Task: estimate the ML-HSE06 result for Mn5CrSb4H4O22 in P-1, triclinic.
Answer: optical permittivity ε_opt 4.15

Task: estimate the ML-HSE06 result for Sr2Ca2I6O in P63mc, hexagonal.
Answer: optical permittivity ε_opt 3.78

Task: estimate the ML-r²SCAN result for Sr2BiSbSe5 in Cm, monoclinic.
Answer: r2SCAN electronic dielectric constant 10.3

Q: What does ML-r²SCAN give for RbSr(CO3)F in P-6m2, hexagonal?
A: The optical permittivity ε_opt is 2.33.

Task: estimate the ML-r2SCAN and r2SCAN+rVV10 result for potassium tetraiodoaurate(III) (KAuI4) in R3, rhombohedral.
Answer: optical permittivity ε_opt 7.25

Task: estimate the ML-HSE06 result for NaLiCl2 in C2/c.
Answer: optical permittivity ε_opt 2.54

Task: estimate the ML-r2SCAN and r2SCAN+rVV10 result for caesium lead chloride (CsPbCl3) in Pnma, orthorhombic.
Answer: optical permittivity ε_opt 3.55

Q: What does ML-HSE06 give for InGa4AsO9 in R3m?
A: The optical permittivity ε_opt is 3.72.